{"formula": "Rb2SnGe3O9", "sg": "P63/m", "xc": "ML-r2SCAN", "density [g/cm³]": 4.67}
{"formula": "SrZn4SiRu3", "sg": "I4/mmm", "xc": "ML-r2SCAN", "reflectance (650 nm) [%]": 50.5}